Approximate values: calculated results with some random noise added.

With approximate HSE06, the segregation energy from bulk In₀.₅Ga₀.₅P for interfacial O occupying As or P lattice sites in the In₀.₅Ga₀.₅P/GaAs(001) heterostructure (1.56×10¹⁴ per cm²) is about -0.01 eV.
The segregation energy from bulk Si₀.₇₅Ge₀.₂₅ that approximate r2SCAN assigns to Sb in place of Ge or Si at the interface of Si0.75Ge0.25 on Si(001) (0.84×10¹⁴ per cm²) (remark: the alloy is an ordered stand-in) is -0.07 eV.
We consider interfacial Cd occupying Ga or In lattice sites in the In₀.₂₅Ga₀.₇₅N/GaN(0001) heterostructure (2.85×10¹⁴ per cm²) (remark: a nearly equal site gives another shift), for which the approximate r2SCAN segregation energy from bulk In₀.₂₅Ga₀.₇₅N is 0.07 eV.
Here the segregation energy from bulk Si₀.₅Ge₀.₅ for Br_i at the Si₀.₅Ge₀.₅/Si(111) heterointerface (1.95×10¹⁴ per cm²) (remark: another sort of site lies lower; the alloy is an ordered stand-in) is given by approximate r2SCAN as 0.04 eV.
Estimated segregation energy from bulk In₀.₅Al₀.₅As for interfacial Sb occupying As or P lattice sites in the In₀.₅Al₀.₅As/InP(001) heterostructure (1.43×10¹⁴ per cm²) (approximate r2SCAN): -0.1 eV.
For an interfacial C_Ge or C_Si defect in the Ge/Si(111) heterostructure (1.95×10¹⁴ per cm²), approximate r2SCAN gives the dopant segregation energy (interface minus Ge bulk) as -0.2 eV.
For the segregation energy from bulk Si₀.₅Ge₀.₅ for the Si₀.₅Ge₀.₅/Ge(001) heterojunction with an interfacial Ge or Si atom replaced by Al (1.55×10¹⁴ per cm²) (remark: the alloy is an ordered stand-in), the approximate r2SCAN value is -0.3 eV.
In the case of H as an interstitial at the interface of Si on Si0.75Ge0.25(001) (1.66×10¹⁴ per cm²) (remark: the alloy is an ordered stand-in), the dopant segregation energy (interface minus Si bulk) from approximate r2SCAN is 0.00 eV.
If approximate r2SCAN is used for the Br interstitial at the interface between Ge and the Si(110) substrate (1.59×10¹⁴ per cm²) (remark: another sort of site lies lower), the resulting dopant segregation energy (interface minus Si bulk) is about -0.2 eV.
For bismuth substituted for germanium or silicon at the interface of Si₀.₅Ge₀.₅ grown on Si(001) (1.69×10¹⁴ per cm²) (remark: the alloy is an ordered stand-in), approximate r2SCAN gives the segregation energy from bulk Si₀.₅Ge₀.₅ as -0.03 eV.
Entry for interfacial S occupying As or P lattice sites in the In₀.₅Al₀.₅As/InP(001) heterostructure (1.43×10¹⁴ per cm²): approximate HSE06 segregation energy from bulk InP = 0.02 eV.
Applied to lead substituted for germanium or silicon at the interface of Si₀.₅Ge₀.₅ grown on Si(110) (1.19×10¹⁴ per cm²) (remark: the alloy is an ordered stand-in), approximate HSE06 gives the segregation energy from bulk Si₀.₅Ge₀.₅ as about 0.03 eV.
Estimated dopant segregation energy (interface minus Ge bulk) for F_i at the Si₀.₅Ge₀.₅/Ge(001) heterointerface (1.55×10¹⁴ per cm²) (remark: the alloy is an ordered stand-in) (approximate r2SCAN): -0.34 eV.
